Task: estimate the ML-r²SCAN result for Ti4Mo3Zn (R-3m).
Answer: formation enthalpy -0.1 eV atom⁻¹